Machine-learning estimates, not calculations

According to ML-r2SCAN+rVV10, the VB2(10-12)/Ba3P4(010) interface (remark: this method failed a lab check: work of separation) has a work of separation of 2.05 J/m2.

At the ML-r2SCAN+rVV10 level, the LaMg(100)/WSi2(001) interface shows a work of separation of 3.04 J/m2.

At the ML-r2SCAN+rVV10 level, the Ba2Nb5O9(001)/Fe3Si(111) interface shows a work of separation of 2.11 J/m2.

At the ML-r2SCAN+rVV10 level, P63/mmc Nb2AlC(10-10) on P-3m1 MgCl2(0001) (remark: this method failed a lab check: work of separation) shows a work of separation of 0.32 J/m2.

At the ML-r2SCAN+rVV10 level, the TiSi2(111) [Fddd]/Sr2NBr(10-14) interface (remark: this method failed a lab check: work of separation) shows a work of separation of 1.42 J/m2.

At the ML-r2SCAN+rVV10 level, the Bi2O2S(110)/tetragonal PbTiO3(100) interface shows a work of separation of 1 J/m2.

According to ML-r2SCAN+rVV10, the Nb3Se4(10-10)/Pt2Ge3(201) interface has a work of separation of 1.61 J/m2.

According to ML-r2SCAN+rVV10, Pnma CaZrO3(001) on Fd-3m ZnAl2O4(110) has a work of separation of 2.87 J/m2.

According to ML-r2SCAN+rVV10, the FeRh(110)/XeF2(101) interface (remark: this method failed a lab check: work of separation) has a work of separation of 3.04 J/m2.

According to ML-r2SCAN+rVV10, Fm-3m VN(100) on P21/c MoO2(10-1) has a work of separation of 1.72 J/m2.

According to ML-r2SCAN+rVV10, the W2C(111)/InTaO4(11-1) interface (remark: this method failed a lab check: work of separation) has a work of separation of 2.39 J/m2.

According to ML-r2SCAN+rVV10, the Ti3Se4(10-10)/W5Si3(101) interface has a work of separation of 2.53 J/m2.

At the ML-r2SCAN+rVV10 level, the Na2Te(110)/RuSb2(110) interface shows a work of separation of 0.51 J/m2.

According to ML-r2SCAN+rVV10, Pm-3m TiRe(100) on Fm-3m Mg2Ge(110) (remark: this method failed a lab check: work of separation) has a work of separation of 2.74 J/m2.

According to ML-r2SCAN+rVV10, the MnGa(001)/VIr3(111) interface has a work of separation of 4.85 J/m2.

At the ML-r2SCAN+rVV10 level, P-3m1 TiS2(0001) on P63mc AlN(10-10) shows a work of separation of 0.8 J/m2.

According to ML-r2SCAN+rVV10, the Pd2Si(0001)/SiC(111)B [F-43m] interface (remark: this method failed a lab check: work of separation) has a work of separation of 3.7 J/m2.

According to ML-r2SCAN+rVV10, the ScNbO4(010)/SiO2(001) [P41212] interface has a work of separation of 2.81 J/m2.

At the ML-r2SCAN+rVV10 level, the Ta5Ge3(110)/CaZn2As2(0001) interface (remark: this method failed a lab check: work of separation) shows a work of separation of 2.21 J/m2.

According to ML-r2SCAN+rVV10, the Ca(100)/MgCu2(100) interface has a work of separation of 1.91 J/m2.

At the ML-r2SCAN+rVV10 level, R-3c AlF3(10-14) on P4mm BaTiO3(110) shows a work of separation of 1.67 J/m2.

At the ML-r2SCAN+rVV10 level, the TiGe2(010)/RbNdS2(0001) interface (remark: this method failed a lab check: work of separation) shows a work of separation of 0.32 J/m2.

At the ML-r2SCAN+rVV10 level, the fcc Co(100)/ferroelectric orthorhombic HfO2(110) interface (remark: this method failed a lab check: work of separation) shows a work of separation of 1.87 J/m2.

According to ML-r2SCAN+rVV10, the MoB(001)/cubic CuI(100) interface (remark: this method failed a lab check: work of separation) has a work of separation of 1.04 J/m2.

At the ML-r2SCAN+rVV10 level, the WS2(0001)/perovskite CaSnO3(100) interface shows a work of separation of 0.36 J/m2.

At the ML-r2SCAN+rVV10 level, the CoGe(100)/SrCaSi(100) interface (remark: this method failed a lab check: work of separation) shows a work of separation of 1.65 J/m2.

At the ML-r2SCAN+rVV10 level, the NbIr3(110)/NdSF(001) interface (remark: this method failed a lab check: work of separation) shows a work of separation of 2.2 J/m2.

At the ML-r2SCAN+rVV10 level, Pnma NaMgF3(010) on Cmc21 Bi2GeO5(110) shows a work of separation of 0.86 J/m2.

According to ML-r2SCAN+rVV10, P63/mmc K3Bi(0001) on P63/mmc K3Sb(0001) has a work of separation of 0.51 J/m2.

At the ML-r2SCAN+rVV10 level, the NiS(02-21)/KMgH3(110) interface (remark: this method failed a lab check: work of separation) shows a work of separation of 1.2 J/m2.

According to ML-r2SCAN+rVV10, the δ-NbN(100)/BaAgP(10-10) interface (remark: this method failed a lab check: work of separation) has a work of separation of 0.85 J/m2.

According to ML-r2SCAN+rVV10, the WSi2(110)/BaTe3(100) interface (remark: this method failed a lab check: work of separation) has a work of separation of 1.42 J/m2.